Machine-learning estimates, not calculations

Im-3m Li(100) on Pnma PtSi(100) by ML-r2SCAN+rVV10 => W_sep 2.52 J/m2
film of hexagonal Hf(0001) on trigonal SrZn2As2(10-11) by ML-r2SCAN+rVV10 (remark: this method failed a lab check: work of separation) => W_sep 1.85 J/m2